Crystal  Space group  Theory  Interband ε2 (1.5 eV)
In$_4$Au$_2$LaCa  C222$_1$  ML-r2SCAN  33.3
Sc6VAl  P4/mmm  ML-r2SCAN  22.4
Rh$_{15}$Ru$_{12}$Os$_4$Ir$_5$  C2  ML-r2SCAN  54.8
BaSiNiAs2Pt7  R3m  ML-r2SCAN  27.8
PtCu$_3$Sc$_4$Mg$_2$  P6$_3$/mmc  ML-r2SCAN  21.3
Mo$_2$TaB$_4$  Immm  ML-r2SCAN  32.2
Mg$_4$Ir  Ccce  ML-r2SCAN  15.4
In$_2$RhSc$_3$  P4/mmm  ML-r2SCAN  20.4
Al$_8$Ag  I4/mmm  ML-r2SCAN  35.9
Sr$_4$Zn$_3$Sn$_8$B$_3$Rh$_2$  Cmmm  ML-r2SCAN  20.4
ReSr$_2$C$_2$  Pnma  ML-r2SCAN  7.7
Zr$_5$P  Cmmm  ML-r2SCAN  29.9
AuNiBa$_3$  C2/m  ML-r2SCAN  15.4
In$_4$RhNb$_2$  C2/m  ML-r2SCAN  24.6
Ir$_5$Os$_2$W$_5$  P2/m  ML-r2SCAN  33.3
SnPt$_4$Sr$_2$O$_3$  P-4m2  ML-r2SCAN  12.7
AlNi$_9$NbTi  P6$_3$mc  ML-r2SCAN  52.6
Ag$_4$PtMg$_5$  P4/mmm  ML-r2SCAN  10.6
RhCa$_3$C$_4$  C2/m  ML-r2SCAN  5.24
Hf5Bi3N  P63/mcm  ML-r2SCAN  24.9
Sc2Rh4ZnAl  P4/mmm  ML-r2SCAN  27.6
LaTi3Cu9  C2/m  ML-r2SCAN  27.5
Cu$_2$La$_6$AsC$_4$N  P-43m  ML-r2SCAN  12.0
In$_3$Ag$_8$Sr$_3$  C2/m  ML-r2SCAN  21.3